| Compound | Symmetry | Method | Estimated band gap [eV] |
|---|---|---|---|
| orthorhombic Tl2O2BrCl | Pmm2, #25 | ML-r²SCAN+rVV10 | 0.84 |
| triclinic B30H26Co4S4 | P-1, #2 | ML-r²SCAN+rVV10 | 1.10 |
| rhombohedral ScSbO3 | R3m, #160 | ML-r²SCAN+D4 | 3.85 |
| Lu4Ge3C2O13 | I4cm | ML-TASK | 4.06 |